ML estimates for known or invented materials (not calculations)

Formula & Method & Remark & Young's modulus (Y) [GPa] \\
\hline
amorphous Fe72La10Al10Cr8 & ML-r²SCAN & a learned potential made the glass; the modulus is about 15% above a fully relaxed glass's & 94 \\
a-Al₄₀Y₂₈N₂₇Ga₅ & ML-r²SCAN & a learned potential made the glass; the modulus is about 15% above a fully relaxed glass's & 113 \\
amorphous Ni40Ge33Si27 oxide & ML-r²SCAN+rVV10 & a learned potential made the glass & 68 \\
a-C₅₅Co₃₁Ta₁₄ (2.527 g/cc) & ML-r²SCAN+rVV10 & a learned potential made the glass & 262 \\
amorphous La₂O₃-doped Al₂O₃ (9 mol% La₂O₃) & ML-r²SCAN+rVV10 & a learned potential made the glass & 141 \\
amorphous Si54Al30Sr16 oxide & ML-r²SCAN+rVV10 & a learned potential made the glass & 73 \\
a-Se₉₄Ag₆ & ML-r²SCAN+rVV10 & a learned potential made the glass & 14.9 \\
a-In₂O₃-SiO₂-ZnO-MgO (molar ratio 34.2:48.3:12.1:5.4) & ML-r²SCAN+rVV10 & a learned potential made the glass & 92 \\
amorphous Ta67Ti17Hf9Ni7 oxynitride with 50% N & ML-r²SCAN+rVV10 & a learned potential made the glass & 145 \\
amorphous S95Al5 oxide & ML-r²SCAN+rVV10 & a learned potential made the glass & 40.8 \\
a-W₇₅H₁₄Si₁₁ (1.800 g/cc) & ML-r²SCAN+rVV10 & a learned potential made the glass & 193 \\
amorphous Au91Hf9 & ML-r²SCAN & a learned potential made the glass; the modulus is about 15% above a fully relaxed glass's & 68 \\
a-SnO₂-ZnO-La₂O₃ (molar ratio 70.3:19.8:9.9) & ML-r²SCAN+rVV10 & a learned potential made the glass & 111 \\
amorphous Ta61Ti31Bi8 oxide & ML-r²SCAN+rVV10 & a learned potential made the glass & 94 \\
a-SiO₂-La₂O₃-B₂O₃ (molar ratio 83.7:8.1:8.1) & ML-r²SCAN+rVV10 & a learned potential made the glass & 57 \\
amorphous Zn66W34 oxide & ML-r²SCAN+rVV10 & a learned potential made the glass & 58 \\
a-Si₀.₈₆Zr₀.₁₄O₁.₂₂N₀.₅₂ & ML-r²SCAN+rVV10 & a learned potential made the glass & 114 \\
a-B₁₁N₅₁Si₃₈ & ML-r²SCAN & a learned potential made the glass; the modulus is about 15% above a fully relaxed glass's & 214 \\
a-Te₇₉Mg₁₄P₇ & ML-r²SCAN+rVV10 & a learned potential made the glass & 22.1 \\
amorphous Zr64Pb26Al10 oxide & ML-r²SCAN+rVV10 & a learned potential made the glass & 88 \\
a-BaO-SiO₂-Y₂O₃ (molar ratio 68.8:25.4:5.8) & ML-r²SCAN+rVV10 & a learned potential made the glass & 49.4 \\
a-ZrO₂-WO₃ (molar ratio 68:32) & ML-r²SCAN+rVV10 & a learned potential made the glass & 91 \\
a-Te₆₃S₁₉Ga₁₀Sn₈ & ML-r²SCAN+rVV10 & a learned potential made the glass & 22.6 \\
amorphous Ge23Sb20Ag9Se48 & ML-r²SCAN+rVV10 & a learned potential made the glass & 27.2 \\
a-Si₀.₈₁Zr₀.₁₉ON₀.₆₇ & ML-r²SCAN+rVV10 & a learned potential made the glass & 132 \\
a-SiO₂-La₂O₃-MgO-K₂O (molar ratio 89.4:4.8:4.3:1.6) & ML-r²SCAN+rVV10 & a learned potential made the glass & 63 \\
a-Ta₂O₅-La₂O₃-Nb₂O₅ (molar ratio 43:32:25) & ML-r²SCAN+rVV10 & a learned potential made the glass & 80 \\
amorphous Si45B55 at 2.428 g/cm³ & ML-r²SCAN+rVV10 & a learned potential made the glass & 178 \\
a-TiO₂-Y₂O₃-La₂O₃ (molar ratio 54:25.5:20.4) & ML-r²SCAN+rVV10 & a learned potential made the glass & 104 \\
a-Se₅₇P₃₇Sb₆ & ML-r²SCAN+rVV10 & a learned potential made the glass & 16.1 \\
amorphous Ti48Zr38Al14 oxide & ML-r²SCAN+rVV10 & a learned potential made the glass & 134 \\
a-Al₀.₃₅Hf₀.₂₄Si₀.₂₃Y₀.₁₈O₀.₆₉N₀.₆₉ & ML-r²SCAN+rVV10 & a learned potential made the glass & 153 \\